{"compound": "Tc₃SnO₈", "space_group": "Pmn2₁, no. 31", "method": "ML-r2SCAN", "κL (avg., isotopically pure, 300 K, r2SCAN-BTE) [W/(m K)]": 23.7}
{"compound": "ScAl3N4", "space_group": "Pmm2", "system": "at 300 K", "method": "ML-r2SCAN", "isotopically pure lattice thermal conductivity [W/(m K)]": 90}